## GdTlBi2O6 in Cmcm
ML-HSE06 hybrid DFT results
predicted band gap: 2.34 eV

## Cs2La3In2Se3I7 in P-1
ML-HSE06 hybrid DFT results
predicted band gap: 2.53 eV

## cubic BiNiTe in P2_13, #198
ML-HSE06 hybrid DFT results
predicted band gap: 0.00 eV

## triclinic H6HfO9Sc3Tl2Y3 in P1, #1
ML-HSE06 hybrid DFT results
predicted band gap: 3.36 eV

## triclinic Mn2O24P6SnV3 in P1, #1
ML-HSE06 hybrid DFT results
predicted band gap: 2.10 eV

## rhombohedral CuMg5O8 in R-3m, #166
ML-HSE06 hybrid DFT results
predicted band gap: 0.25 eV

## tetragonal Cs3N5W2 in I4_1, #80
ML-HSE06 hybrid DFT results
predicted band gap: 2.94 eV

## rhombohedral Rb3S8Sc3Ti in R-3m, #166
ML-HSE06 hybrid DFT results
predicted band gap: 2.00 eV

## rhombohedral Cd3O14Ta3TiTl in R-3m, #166
ML-HSE06 hybrid DFT results
predicted band gap: 3.00 eV

## rhombohedral Ag4MgSn2Sr in R-3m, #166
ML-HSE06 hybrid DFT results
predicted band gap: 0.00 eV

## tetragonal Co4Zn3 in I4/mmm, #139
ML-HSE06 hybrid DFT results
predicted band gap: 0.00 eV

## tetragonal Cu2NiO4Si in I-42m, #121
ML-HSE06 hybrid DFT results
predicted band gap: 1.48 eV

## orthorhombic CdCuSe4 in Pna2_1, #33
ML-HSE06 hybrid DFT results
predicted band gap: 0.56 eV

## orthorhombic GeO6Rb2Se in Imma, #74
ML-HSE06 hybrid DFT results
predicted band gap: 2.18 eV

## rhombohedral I3N3O3 in R-3, #148
ML-HSE06+D3 results
predicted band gap: 2.40 eV

## trigonal Sr2RuC18H18Cl6 in P-3, #147
ML-HSE06 hybrid DFT results
predicted band gap: 2.61 eV

## RbDy2CuSe4 in Cmcm
ML-HSE06 hybrid DFT results
remark: 4f levels left out
predicted band gap: 1.70 eV

## monoclinic CaLa8Y2 in C2/m, #12
ML-HSE06 hybrid DFT results
predicted band gap: 0.00 eV

## rhombohedral ordered Mg0.75Hg0.25Te2 in R-3, #148
ML-HSE06 hybrid DFT results
predicted band gap: 1.14 eV

## trigonal CrSe4Sn2 in P3, #143
ML-HSE06 hybrid DFT results
predicted band gap: 0.00 eV

## monoclinic HoO12P4Rb in P2_1, #4
ML-HSE06 hybrid DFT results
remark: 4f levels left out
predicted band gap: 7.49 eV

## monoclinic BiGaO3 in P2_1/c, #14
ML-HSE06 hybrid DFT results
predicted band gap: 4.13 eV

## orthorhombic As6CaSc2Se16Tb2 in Pnma, #62
an ML model of an optimally tuned hybrid with spin-orbit coupling results
remark: 4f levels left out
predicted band gap: 1.39 eV

## orthorhombic Au7BiIn2 in Cmmm, #65
ML-HSE06 hybrid DFT results
predicted band gap: 0.00 eV